Approximate values: calculated results with some random noise added.

Approximate r²SCAN | the beryllium-vacancy pair (BeB–VB) in cubic BAs (F-43m) | (0/-) acceptor level above the valence band | about -0.29 eV
The short answer is that the approximate r2SCAN+rVV10 work per unit area to separate the interface into two free surfaces for Pm-3m VIr3(100) on I4/mcm W2B(001) is 7.5 J/m2.
If approximate r2SCAN with HSE06 band edges is used for NbN on AlAs(110) (remark: this method failed a lab check: a barrier's change between two contacts on one III–V crystal; this method failed a lab check: a barrier's change between two nitrides or other such compounds on Si or Ge), the resulting n-type SBH is 0.8 eV.
System: the calcium-nitrogen pair (CaLa–NO) in rhombohedral LaAlO3 (R-3c); functional: approximate HSE06; (-/2-) double acceptor level below the conduction band: 3.31 eV.
As for interfacial Be occupying Ga or In lattice sites in the In0.25Ga0.75As/GaAs(001) heterostructure (1.56×10¹⁴ cm⁻²), the interfacial segregation energy relative to bulk In0.25Ga0.75As with approximate HSE06 comes out at about 0.0 eV.
The Em in the (1 0 -1) plane (upper bound) for Zr migration by the interstitial mechanism in InGaZnO4 (P2/m, ordered crystalline, charge +4) (remark: In r2SCAN a form with the displaced host atom further from the guest, or the host further rearranged, lies up to 0.9 eV below the lowest compact form), according to approximate r²SCAN, is 2.40 eV.
